Ni₂₆O₂₅ in P4/mmm, no. 123; ML-r2SCAN meta-GGA; predicted band-gap energy 0.30 eV
Ba2MnF6 in P21/c; ML-HSE06 hybrid DFT; predicted band-gap energy 5.41 eV
OsLaO₄ in Pc, no. 7; ML-r2SCAN meta-GGA; predicted band-gap energy 0.80 eV
melt-quenched amorphous Si-Ta-O-N (cation ratio Si:Ta = 75:25, N/(N+O) = 0.25); ML-r2SCAN+rVV10 (remark: a learned potential made the glass); Young's modulus (Y) 100 GPa
Ca₂MnMoO₆ in Fm3̄m, no. 225; ML-r2SCAN+U and HSE06; static ε_r 47.9
amorphous As72La28 oxide; ML-HSE06 hybrid DFT (remark: a learned potential made the glass); predicted energy gap including band tails 4.74 eV
Cu₂GeSiS₄ in I4̄2m, no. 121; ML-r2SCAN meta-GGA; electron effective mass 0.60 m0
Al0.3125Ga0.6875Sb/In0.9375Ga0.0625As0.875P0.125 on In0.375Al0.625As(001); ML-HSE06 + SOC (remark: this method failed a lab check); conduction band offset of the second layer with respect to the first layer -0.95 eV
RhTc (211) surface in Pm3̄m, no. 221; ML-r2SCAN meta-GGA; workfunction 4.60 eV
Y₃Cs₃HfSe₈ in R3̄m, no. 166; ML-HSE06 hybrid DFT; predicted band-gap energy 2.29 eV
CoGaCr4S8 in F-43m; ML-r2SCAN and PBEsol+U; optical dielectric constant 13.2
GaAs/In0.375Al0.1875Ga0.4375As0.5P0.5 on GaAs(001); ML-HSE06 + SOC (remark: this method failed a lab check); valence band offset of the first layer with respect to the second layer 0.26 eV
melt-quenched amorphous Ge–Si–Te–S (19 at.% Ge, 12 at.% Si, 39 at.% Te and 30 at.% S); ML-r2SCAN+rVV10 (remark: a learned potential made the glass); formation energy E_f -0.20 eV atom⁻¹
Ta₃AsTe₃ (101̄2) surface in P6₃/m, no. 176; ML-r2SCAN meta-GGA; workfunction 4.50 eV
TaNb₃Ga₂ (131) surface in Cmmm, no. 65; ML-r2SCAN meta-GGA; surface energy per unit area 2.15 J m⁻²
two-layer SrB₂N₂H₁₀ slab; ML-r2SCAN+rVV10 (remark: this method failed a lab check); separation work 0.285 J m⁻²